ML-DFT-r2SCAN predicts that ordered Zr0.75Ti0.25Zn2 (R3m) has a calculated density of 7.3 g/cc.
ML-r²SCAN+rVV10 predicts that Ba2C (R-3m) has a calculated density of 4.1 g/cc.